Estimates for ideal, clean interfaces

Im-3m W(110) on Pm-3m ErMg(110) by ML-r²SCAN+rVV10 => ideal work of separation 3.39 J m⁻²
P63/mmc Al5C3N(0001) on Fm-3m RbF(100) by ML-r²SCAN+rVV10 => ideal work of separation 0.6 J m⁻²
β′-NbRu (110)/cubic Mo3Si (111) stack by ML-r²SCAN+rVV10 => ideal work of separation 4.9 J m⁻²
Pm-3m CoGa(110) on Cmcm NiB(010) by ML-r²SCAN+rVV10 => ideal work of separation 3.1 J m⁻²
cubic V3Sb (100)/tetragonal TaO2 (100) stack by ML-r²SCAN+rVV10 => ideal work of separation 2.48 J m⁻²
rhombohedral Al4C3 (0001)/hexagonal CdSe (0001)A stack by ML-r²SCAN+rVV10 => ideal work of separation 0.28 J m⁻²
rhombohedral Sb2TeSe2 (0001)/tetragonal SnO2 (101) stack by ML-r²SCAN+rVV10 => ideal work of separation 0.43 J m⁻²
P-6m2 WC(11-20) on I4/m Hf5Te4(110) by ML-r²SCAN+rVV10 => ideal work of separation 2.31 J m⁻²